Crystal  Theory  Remark  Predicted E_g (without band tails) [eV]
amorphous Ge₀.₀₈Sb₀.₁₇Se₀.₅₂S₀.₂₃  ML-hybrid DFT (HSE06)  a learned potential made the glass  1.96